Q: What does ML-r²SCAN+rVV10 shifted to the HSE06 gap give for monoclinic ordered Cs₀.₅Rb₀.₅CuSe (P2₁/m)?
A: The predicted onset above band gap is 0.148 eV.

Task: estimate the ML-r2SCAN meta-GGA result for orthorhombic Sc-Fe-Zn compound Sc₂FeZn (Cmcm).
Answer: interband ε2 (1.5 eV) 13.7